At the ML-DFT (r2SCAN) level, the (110) surface of Pt6AgZn [P4/mmm] shows an energy of fluorine adsorption with the regularized-restored SCAN (r²SCAN) functional of 0.20 eV.